The following values are all machine-learning estimates of the named functional's results, rather than calculations or measurements. Some random noise has been added.

[estimated r2SCAN meta-GGA] The work of adhesion (energy per area to part the interface into relaxed surfaces, leaving the impurity where the energy is lower) for the CuZn(110)/Co2Si-structured Ni2Si(210) junction incorporating F at an areal density of 4.0 nm^-2 (remark: not checked against measurements) is 1.6 J/m2.
For the Cu(001)/Al2O3(0001) (corundum type) junction incorporating 6.8e14 atoms/cm² of Ti (remark: not checked against measurements), estimated r2SCAN meta-GGA gives the relaxed interfacial work of separation as 2.7 J/m2.
Question: For the Cd(0001)/lithium niobate-structured LiNbO3(11-20) interface after the addition of C at a dose of 6.1e14 cm^-2 (remark: not checked against measurements), what is the relaxed separation energy per unit area in estimated r2SCAN meta-GGA? Answer: about 0.38 J/m2.
If you need the work of adhesion (energy per area to part the interface into relaxed surfaces, leaving the impurity where the energy is lower) for the Al(111)/Hf-terminated aluminium diboride-structured HfB2(0001) interface after the addition of N at an areal density of 10.1 nm^-2 (remark: not checked against measurements), estimated r2SCAN meta-GGA gives about 2.4 J/m2.
